Surrogate-model predictions

c-In2O3, nearest-neighbor pair of a Zn_In substitution and a selenium atom occupying an oxygen site by ML-predicted HSE06 -> neutral-state association energy 1.38 eV
monoclinic HfO2, defect pair of C on the Hf site and a vanadium interstitial by ML-HSE06 -> association energy (isolated defects minus complex) for C_{Hf}^{0} + vanadium_{i}^{3+} -> (C_{Hf}–vanadium_{i})^{3+} 2.09 eV